Bi3 Ga1 Ge2 Se8 (P2₁/m) | ML-r2SCAN | hole effective mass 0.87 m_e
Pr2O2S (P-3m1) | ML-r2SCAN | hole effective mass 1.30 m_e
Bi11GaF36 (C2) | ML-r2SCAN | hole effective mass 9.6 m_e
K15 Mg3 O10 Pt2 Se3 (P1) | ML-r²SCAN+rVV10 | hole effective mass 20.4 m_e
Co3 F10 K1 Tl3 (R3c) | ML-r²SCAN+U | hole effective mass 20.1 m_e
SrCdCl4 (I41/a) | ML-r²SCAN+rVV10 | hole effective mass 4.7 m_e
Mg1 Ru1 Sn1 Zr1 (F4̄3m) | ML-r2SCAN | hole effective mass 0.71 m_e
Cl4 I2 Pu1 Rb2 (C2/m) | ML-r²SCAN+rVV10 | hole effective mass 2.43 m_e
Mo3 O41 Sb2 Sn3 Sr3 V8 (P1̄) | ML-r2SCAN | hole effective mass 15.8 m_e
Al1 As4 Cs3 Ga1 Na3 (P1̄) | ML-r2SCAN | hole effective mass 2.17 m_e
Cs2 F6 K1 Ru1 (Fm3̄m) | ML-r2SCAN | hole effective mass 31.6 m_e
F1 La1 Se2 (C2/m) | ML-r²SCAN+U | hole effective mass 0.93 m_e
ordered Zn₀.₂₅Cd₀.₇₅O₂ (R3̄m) | ML-r²SCAN+rVV10 | hole effective mass 2.07 m_e
Ga2GeO4F2 (Pnma) | ML-r2SCAN | hole effective mass 2.93 m_e
C₁₃H₁₁ClO₃S (P2₁/c) | ML-r²SCAN+rVV10 | hole effective mass 9.1 m_e
B2 Hg1 Se2 Te2 (C2) | ML-r²SCAN+rVV10 | hole effective mass 0.48 m_e
Al2 Mo1 O6 (P4₂/mcm) | ML-r2SCAN | hole effective mass 1.53 m_e
As1 Be1 Ca1 Sb1 Sr1 (Cmc2₁) | ML-r²SCAN+rVV10 | hole effective mass 0.34 m_e
Ag2 Ge1 Se2 Te1 (Imm2) | ML-r²SCAN+rVV10 | hole effective mass 0.49 m_e
Cl2 I1 Mn1 Rb1 (P1̄) | ML-r²SCAN+U+rVV10 | hole effective mass 4.3 m_e
Cu1 Ge2 O7 Pt1 (R3̄m) | ML-r²SCAN+U | hole effective mass 5.1 m_e
Bi1 Cd1 F13 Si1 Ti1 (C222₁) | ML-r2SCAN | hole effective mass 3.3 m_e
Al1 In1 O8 P2 (C2/m) | ML-r2SCAN | hole effective mass 2.00 m_e
Na2 Np2 Pa1 S6 (C2/m) | ML-r2SCAN | hole effective mass 16.1 m_e